Estimated by a model fitted to DFT

film of Sr₄P₂O (101) on InSb (111)A
functional: ML-predicted r2SCAN+rVV10
W_sep: 1.18 J/m2

P3121 IrGe4(0001) on P6/mmm LaCu2(0001)
functional: ML-predicted r2SCAN+rVV10
W_sep: 2.41 J/m2

film of TiRe (100) on Nb₄O₅ (100)
functional: ML-predicted r2SCAN+rVV10
W_sep: 4.46 J/m2

film of CdSnAs₂ (100) on AgLaOS (001)
functional: ML-predicted r2SCAN+rVV10
W_sep: 0.83 J/m2